# A fitted model's guesses for materials that may not exist

Ba2ZrO4 (space group I4/mmm), F on O's site, in the growth that favours it most
functional: ML-r²SCAN with HSE06 band edges
remark: further charges may be stable
defect formation energy E^f for a mid-gap Fermi level: -1.29 eV

orthorhombic AgNSCl2 (space group Cmcm), nitrogen-on-silver antisite defect, in the growth that favours it most
functional: ML-r²SCAN with HSE06 band edges
remark: further charges may be stable
defect formation energy E^f for a mid-gap Fermi level: 2.28 eV

InGa2Sb3 (space group Cc), Rh on Ga's site, in the growth that favours it most
functional: ML-r²SCAN+rVV10 with HSE06 band edges
remark: further charges may be stable
defect formation energy E^f for a mid-gap Fermi level: 2.22 eV

Rb2 Se2 (space group P$\bar{6}$2m, no. 189), point defect H$_\text{i}$, at the allowed chemical potentials that minimize its formation energy
functional: ML-r²SCAN+rVV10 with HSE06 band edges
remark: further charges may be stable
defect formation energy E^f for a mid-gap Fermi level: 0.85 eV

Mo1 Se4 W1 (space group Cmm2, no. 35), point defect Nb$_\text{W}$, at the allowed chemical potentials that minimize its formation energy
functional: ML-r²SCAN+rVV10 with HSE06 band edges
remark: further charges may be stable
defect formation energy E^f for a mid-gap Fermi level: -0.42 eV

ferroelectric orthorhombic ZrO$_2$, point defect Mg$_\text{i}$
functional: an ML model of the study of a defect (r²SCAN, against HSE06's band edges)
remark: further charges may be stable
defect formation energy (DFE) with E$_F$ at the center of the band gap, under defect-favoring growth conditions: 0.79 eV

Ag2 As1 O6 V1 (space group P$\bar{1}$, no. 2), point defect N$_\text{As}$, at the allowed chemical potentials that minimize its formation energy
functional: ML-r²SCAN with HSE06 band edges
remark: further charges may be stable
defect formation energy E^f for a mid-gap Fermi level: 4.38 eV

ZnIn2SnAs4 (space group I-4), interstitial H
functional: an ML model of the study of a defect (r²SCAN+rVV10, against HSE06's band edges)
remark: further charges may be stable
defect formation energy (DFE) with E$_F$ at the center of the band gap, under defect-favoring growth conditions: 1.40 eV

SrCa2Si3O9 (space group P-1), N on O's site, in the growth that favours it most
functional: ML-r²SCAN with HSE06 band edges
remark: further charges may be stable
defect formation energy E^f for a mid-gap Fermi level: 1.13 eV

Zn2SnO4 (space group P4122), F on O's site, in the growth that favours it most
functional: ML-r²SCAN with HSE06 band edges
remark: further charges may be stable
defect formation energy E^f for a mid-gap Fermi level: -0.87 eV

I1 O3 Th1 Y1 (space group P$\bar{3}$m1, no. 164), point defect N$_\text{O}$, at the allowed chemical potentials that minimize its formation energy
functional: ML-r²SCAN with HSE06 band edges
remark: further charges may be stable
defect formation energy E^f for a mid-gap Fermi level: 0.40 eV

Ag2 As1 Cu1 O4 (space group P1, no. 1), point defect Al$_\text{i}$
functional: an ML model of the study of a defect (r²SCAN, against HSE06's band edges)
remark: further charges may be stable
defect formation energy (DFE) with E$_F$ at the center of the band gap, under defect-favoring growth conditions: 4.27 eV